Learned estimates of DFT results for materials that may not exist (not simulated directly):

Calculations on a (11-3)-oriented surface of monoclinic Na<sub>3</sub>PO<sub>4</sub> [#15] (from the bulk band edges) with ML-DFT-r2SCAN yield an ionization potential (IP) of 5.19 eV. Calculations on the (001) surface of LiZnAlS3 [Cmc21] (from the bulk band edges) with ML-r2SCAN+rVV10 yield an ionization potential (IP) of 6.61 eV. Calculations on a (010)-oriented surface of monoclinic Mg<sub>2</sub>In<sub>4</sub>SeS<sub>7</sub> [#8] (from the bulk band edges) with ML-DFT-r2SCAN yield an ionization potential (IP) of 6.33 eV. With ML-DFT-r2SCAN, we obtain for the (021) surface of IrAs3O9 [P-1] (from the bulk band edges) an ionization potential (IP) of 6.88 eV.